ML estimates (not calculations):

Zn0.625Cd0.375Se0.3125Te0.6875/Hg0.25Cd0.75Se on InP(001) | ML-HSE06 + spin-orbit coupling (remark: this method failed a lab check) | hole barrier from the first layer into the second 0.5 eV
Bi2CsO5Rb3 [No. 8] | ML-r2SCAN | hole mass 9 m_e
CrMnO2 [No. 166] | ML-r2SCAN, quasi-harmonic to first order | mean linear thermal expansion at 300 K by r2SCAN 8 10⁻⁶/K
Se0.55S0.33Ge0.12 glass | ML-r2SCAN+rVV10 (remark: a learned potential made the glass) | density 3.5 g/cm³
tetragonal Si3Ge(210) [diamond structure (310)]/monoclinic Ga2Se3(010) interface | ML-r2SCAN+rVV10 with HSE06 band edges | valence offset (film less substrate) 1.0 eV
Al2Cu12Ge3Ir4Ni2 [No. 139], (001) facet | ML-RPBE | adsorption energy of OH by RPBE 0.2 eV
HgPd3 [No. 139], (112) facet | an ML model of the study of adsorption in HSE06+D4 (starting from r2SCAN's structures) | adsorption energy of F by HSE06+D4 0.6 eV
GaTe3Y [No. 40] | ML-r2SCAN and r2SCAN+rVV10 | electronic permittivity 7.8
La2S3 [No. 176], temperature: 300 | ML-r2SCAN | mean lattice thermal conductivity with one isotope of each element at 300 K by the Boltzmann equation in r2SCAN 2.1 W/(m K)
PbCu2O2 [C2/c], H on O's site | an ML model of the study of a defect (r2SCAN, against HSE06's band edges) (remark: further charges may be stable) | defect's formation energy in mid-gap, under the growth that favours it 2.0 eV
W2Ir3Zn [P4/mmm] | ML-r2SCAN | bulk modulus 304 GPa
C4H8AsOPS2 [No. 2] | ML-r2SCAN and r2SCAN+rVV10 | static permittivity 4.6
F6K2V [No. 12] | ML-r2SCAN+U | bulk modulus 28 GPa
CoO9Sb2Sr3 [No. 12] | ML-r2SCAN+U+rVV10 | mean electron mass 0.4 electron masses
I4/mcm Ta5Si3(101) on I4/mmm TiGa3(101), fit 3 | ML-r2SCAN+rVV10 (remark: this method failed a lab check) | work of separation 3.8 J/m²
MgMoO4 [C2/m], interstitial S | an ML model of the study of a defect (r2SCAN, against HSE06's band edges) (remark: further charges may be stable) | defect's formation energy in mid-gap, under the growth that favours it 3.1 eV